Calculated results with some random noise added

approximate hybrid DFT (HSE06) gives the O_S–Re_W pair in tungstenite (S2W) (P6_3/mmc) (remark: at or just beyond a band edge in HSE06) a transition level ε(0/-) measured down from the CBM of -0.35 eV.
approximate hybrid DFT (HSE06) gives the In_Ga–P_N pair in wurtzite GaN a transition level ε(2+/+) measured down from the CBM of 2.87 eV.